## Ba2PdSiO6 [Fm-3m]
ML-HSE06 results
optical permittivity ε$_{opt}$: 6.47

## amorphous Sn51Ge49 oxide
ML-r2SCAN results
remark: a learned potential made the glass
ε(0): 11.1

## a-Si$_{34.2}$Y$_{3.8}$O$_{37.8}$N$_{24.2}$
ML-r²SCAN+rVV10 results
remark: a learned potential made the glass
density (d): 2.93 g/cm^3

## manganese in copper at 500 K
ML-r2SCAN results
Gibbs free energy of grain boundary segregation: -0.24 eV